Predictions of a model fitted to DFT for real and hypothetical materials

Compound, Space group, Method, Result
Mn6Lu3GeBO19, P-1, ML-r2SCAN+U+rVV10 and HSE06, high-frequency dielectric constant 5.04
Ga2SiS, I-42d, ML-HSE, high-frequency dielectric constant 9.6
MgKI3, I41/a, ML-r2SCAN and r2SCAN+rVV10, high-frequency dielectric constant 3.25
W2NpSr2RbO12, P21/c, ML-r2SCANh, high-frequency dielectric constant 3.39
MgSrBaF6, P-31c, ML-HSE, high-frequency dielectric constant 1.96
KGdSe2, R-3m, ML-r²SCAN, r2SCAN high-frequency relative permittivity 5.11
PdSnTlCs2Br7, R3c, ML-HSEsol, high-frequency dielectric constant 4.52
CsNaO2, P-6m2, ML-HSE, high-frequency dielectric constant 2.61